Machine-learning estimates, not calculations

monoclinic zirconia, interstitial manganese diffusion, singly positive / surrogate r2SCAN / migration barrier 2.83 eV
monoclinic hafnium oxide (P2_1/c), complex formed by vanadium at an interstitial site and hydrogen at an interstitial site / ML-estimated HSE06 (remark: shallow levels aren't counted) / (4+/3+) thermodynamic transition level below the conduction band edge 3.39 eV
4H-silicon carbide, hydrogen-scandium pair (H_{i}–Sc_{C}) / ML-predicted HSE06 / binding energy Eb ((Sc_{C}-H_{i})⁻ formed from Sc_{C}⁰ + H_{i}⁻, energy cost of separating the pair) 1.25 eV
HfZrO4 (Pc), Ta on Hf's site next to interstitial Be, an ordered alloy / ML-estimated HSE06 (remark: shallow levels aren't counted) / (2-/3-) thermodynamic transition level above the valence band edge 5.03 eV
gallium antimonide, zirconium–vacancy pair moving on the gallium sublattice, doubly negative / ML-r2SCAN / migration barrier 1.91 eV
SnO (P4/nmm), Cr migration by the interstitial mechanism, tetragonal, charge +3 / ML-predicted HSE06 / migration barrier 1.03 eV
α-quartz silica (P3_221), vacancy-aluminum pair (VSi–AlSi) / estimated HSE06 / binding energy Eb (neutral defects, energy cost of separating the pair) 1.82 eV
aluminum nitride, niobium-carbon pair (NbAl–CN) / ML-HSE06 / binding energy Eb ((C_{N}-Nb_{Al})⁻ formed from C_{N}⁻ + Nb_{Al}⁰, energy cost of separating the pair) 0.29 eV
gallium nitride, potassium-strontium pair (K_{i}–Sr_{Ga}) / estimated HSE06 / binding energy Eb ((Sr_{Ga}-K_{i})⁺ formed from Sr_{Ga}⁰ + K_{i}⁺, energy cost of separating the pair) 0.35 eV